These calculated values have been blurred a little, so none is exact

wurtzite GaN, single F atom replacing N as a nearest neighbour of Si on the Ga sublattice by approximate HSE06 → transition level above valence band (+3/+1) 1.87 eV
sphalerite-type CdTe, complex of Ga in place of one Cd atom and a vacancy on the Cd site by approximate HSE06 → position of the +1/-1 level above the VBM 0.53 eV
cubic GaAs, As on Ga's site next to C on As's site by approximate HSE06 → 0/-1 level, VBM-referenced 1.77 eV
hexagonal La2O3, Si atom occupying a La site next to an O atom at an interstitial site by approximate HSE06 → position of the +2/+1 level above the VBM 1.31 eV
diamond-cubic Ge [Fd-3m], nearest-neighbor pair of a Ge vacancy and Sb on the Ge site by approximate HSE06 → energy of the -2/-3 transition above the valence band top 0.77 eV
4H-SiC [P63mc], C vacancy directly beside the Cl-on-C substitution by approximate HSE06 (remark: Cl_C–v_C(+1) has rearranged away from the named sites; Cl_C–v_C(0) has rearranged away from the named sites) → +1/0 level relative to the VBM 2.73 eV
B4 ZnO, interstitial H atom as a nearest neighbour of a vacancy left by a missing Zn atom by approximate HSE06 → ε(+1/0) − E_V 0.08 eV
polar orthorhombic HfO2, one Si atom in place of a host Hf atom paired with one Mg atom in place of a host Hf atom at nearest-neighbour distance by approximate HSE06 → -2/-3 level relative to the VBM 5.13 eV
anatase TiO2, first-neighbour pair formed by the Al-on-Ti substitution and Mg on the Ti sublattice by approximate HSE06 (remark: the host may rearrange around Al_Ti–Mg_Ti(0)) → ε(0/-3) above the valence band maximum 1.62 eV
HfZrO4 [Pc], substitutional Si on the Hf sublattice, an ordered alloy by approximate HSE06 → 0/-1 thermodynamic level (from VBM) 4.91 eV
monoclinic Ga2O3, Hf_Ga-Li_Ga complex by approximate HSE06 → ε(0/-1) referenced to the valence band edge 0.89 eV
zinc-blende SiGe, V_Ge vacancy paired with a Si vacancy, an ordered alloy by approximate HSE06 (remark: v_Ge–v_Si can rearrange into a lower defect) → location of ε(-2/-3) above the valence band edge 1.22 eV
alpha-Al2O3 [R-3c], Ga_Al substitutional defect directly beside the Cu interstitial by approximate HSE06 → +2/+1 level, VBM-referenced 2.89 eV
α-quartz SiO2, complex of a B atom occupying a Si site and N on the O site by approximate HSE06 (remark: B_Si–N_O(+2) has rearranged away from the named sites; the host may rearrange around B_Si–N_O(+2)) → ε(+2/+1) − E_V 0.37 eV
monoclinic ZrO2, complex of Hf substituting for Zr and N on the O site by approximate HSE06 → +2/-1 charge-state transition energy above the VBM 2.03 eV
diamond, complex of a B_C substitution and substitutional Ge on the C sublattice by approximate HSE06 → (+1/0) level measured from the valence band maximum 0.99 eV
ZrSiO4 [I41/amd], substitutional La on the Zr sublattice paired with an O vacancy by approximate HSE06 → transition level above valence band (+1/-1) 4.08 eV